# Neural-network predictions for possibly hypothetical materials

According to ML-r2SCAN meta-GGA, the (101) surface of BeInGaO4 [Pnma] (from the bulk band edges) has an ionization energy of 6.88 eV.